At the ML-r2SCAN level, amorphous Al91Mg9 oxynitride with 81% N (remark: a learned potential made the glass) shows a DC dielectric constant of 10.
According to ML-r2SCAN+rVV10, ordered Ta0.5Nb0.5P2 [C2/m, #12] has a Drude plasma frequency of 3.0 eV.
According to ML-r2SCAN, CrSr2N3 [P-1, #2] (T/K = 300) has a lattice thermal conductivity κ_l in the absence of isotopic disorder of 5 W/m·K.
At the ML-r2SCAN, with HSE06's ε∞ level, Pa2NiO6 [Pbcn, #60] shows a static dielectric constant ε_0 of 21.
At the ML-r2SCAN level, a neutral vacancy on the Ga sublattice in GaMn2Si [P4/mmm, #123] (Ga-rich conditions) shows an E_f of 1.4 eV.
According to ML-r2SCAN, a (01-15) slab of Ir3PdEr2 [R-3m, #166] has a surface energy per unit area of 2.0 J/m^2.
At the ML-r2SCAN+rVV10 level, ThPdBaSe3 [Cmcm, #63] shows a m_h of 1.1 m_e.
According to ML-r2SCAN, Al5As3Se3 [Pmm2, #25] has a mean κ_lat at room temperature with no phonon–isotope scattering (r2SCAN phonon BTE) of 17 W/m·K.
At the ML-r2SCAN+rVV10 level, a GaAs (110)/WP2 (021) stack (remark: this method failed a lab check) shows a separation work of 1.1 J/m^2.
At the ML-r2SCAN+rVV10 level, CdCa2Br6 [C2/m, #12] shows a m_h of 1.8 m_e.
At the ML-r2SCAN level, (Al2O3)0.46(TiO2)0.496(SiO2)0.044 glass (remark: a learned potential made the glass) shows a DC dielectric constant of 14.
According to ML-r2SCAN+rVV10, Ca2NiSb2 [P63/mmc] has a modulus of elasticity in shear of 22 GPa.
At the ML-r2SCAN level, a (0 0 1) slab of W2LaLiO8 [C2/c, #15] (from the bulk band edges) shows a valence band maximum below the vacuum level of 7.9 eV.
At the ML-r2SCAN+rVV10 with HSE06 band edges level, P-6m2 WC(10-10) on P-3m1 SnSe2(0001) (remark: this method failed a lab check) shows a Schottky barrier to the conduction band of 0.3 eV.
At the ML-r2SCAN level, a neutral vacancy on the B sublattice in Cu3Si3B2 [P1, #1] (B-rich conditions) shows an E_f of 1.2 eV.
At the ML-r2SCAN+rVV10 level, (Ga2O3)0.381(In2O3)0.206(WO3)0.222(GeO2)0.19 glass (remark: a learned potential made the glass) shows an energy of formation from the elements of -2.0 eV per atom.
At the ML-r2SCAN level, a (0 0 1) slab of Ga2ZnCo3 [P4/mmm, #123] shows a work function Φ of 4.2 eV.
At the ML-r2SCAN+rVV10 level, the 1L α-In2Se3 (tetrahedral In down)/VTe2 interface shows an unrelaxed interfacial cleavage energy of 0.2 J/m^2.
At the ML-HSE06 level, Zn4Y3La3O13 [P-1, #2] shows a high-frequency dielectric constant ε_∞ of 3.8.
At the ML-r2SCAN level, Cs2SiO2S [C2/c, #15] shows a m_h of 6 m_e.
At the ML-r2SCAN with HSE06 band edges level, Cl on O's site in CaWO4 [I41/a] (remark: further charges may be stable) shows a transition level ε(+/0) measured from the VBM of 3.8 eV.
According to ML-r2SCAN, Ir6RhV [C2/m, #12] has an estimated E_g of 0.0 eV.
At the ML-r2SCAN+U level, ZnAs3O(PO4)3 [P21] shows a CBM effective mass of 1.8 m_e.
According to ML-HSE06+SOC, the junction between InAs1−xPx (x = 0.5625) and In0.4375Al0.4375Ga0.125As0.8125Sb0.1875 on a (001) GaAs0.625Sb0.375 substrate (remark: this method failed a lab check) has a valence band offset E_v(first layer) − E_v(second layer) of -0.2 eV.